# Surrogate-model predictions for possibly hypothetical materials (not simulated directly)

compound & symmetry & case & method & result \\
\hline
BiGa2Se4 & P4/nnc & - & ML-r2SCAN+SOC & conduction spin splitting 0 meV \\
orthorhombic Ni$_{2}$Sc$_{2}$Zn & Immm, no. 71 & - & ML-DFT-r2SCAN & states at Fermi level with spin-orbit coupling 0.60 per eV per atom \\
rhombohedral GeI$_{4}$Mg & R$\bar{3}$m, no. 166 & - & ML-r2SCAN+rVV10 & Young's modulus 25 GPa \\
junction between In$_{x}$Ga$_{1-x}$Sb (x = 0.3125) and Hg$_{x}$Zn$_{1-x}$Te (x = 0.1875) on In$_{0.875}$Al$_{0.125}$As(001) & - & - & ML-HSE06+SOC & predicted first layer's gap 0.37 eV \\
La2NbAg & P4/nmm & - & ML-DFT-r2SCAN & hydrostatic bulk modulus 49 GPa \\
monoclinic Te$_{3}$V$_{2}$ & C2/m, no. 12 & - & ML-r2SCAN+rVV10 & reflectance (dip in reflectance) 36 % \\
MnTi8In2 & Immm & - & ML-DFT-r2SCAN & resistivity times mean free path along best axis 25 ×10⁻¹⁶ Ω m² \\
monoclinic Ba$_{2}$Bi$_{2}$O$_{5}$ & P2$_{1}$/c, no. 14 & absolute temperature 300 K & ML-DFT-r2SCAN & frequency below which heat is carried (50%) 38 cm-1 \\
monoclinic CsEu$_{2}$I$_{5}$ & P2$_{1}$/c, no. 14 & - & ML-r2SCAN+rVV10 shifted to the HSE06 gap & onset of direct absorption at 1 per μm 3.7 eV \\
monoclinic Li$_{5}$NbO$_{5}$ & C2/m, no. 12 & - & ML-r2SCAN+SOC & conduction spin splitting 0 meV \\
trigonal BaCrO$_{8}$Ru$_{2}$ & P$\bar{3}$, no. 147 & - & ML-r2SCAN+U shifted to the HSE06 gap & direct absorption at 589 nm 11 per μm \\
cubic InRu$_{14}$Sn$_{7}$Ta$_{4}$Tc$_{7}$ & Fm$\bar{3}$m, no. 225 & - & ML-DFT-r2SCAN & reflectance (550 nm) 58 % \\